compound, space group, functional, electron effective mass m* [m0]
Fe2Rb2O7, P21, ML-r²SCAN, 16.1
Tl3SbS4, P-1, ML-HSE06 + SOC, 0.60